Crystal, Space group, Theory, Remark, Result
amorphous copper-titanium (58 at.% Cu and 42 at.% Ti), -, ML-r2SCAN, a learned potential made the glass; the modulus is about 15% above a fully relaxed glass's, E-modulus 98 GPa
NH4ZrSnF7, Pmna, ML-HSE06, -, predicted energy band gap 5.21 eV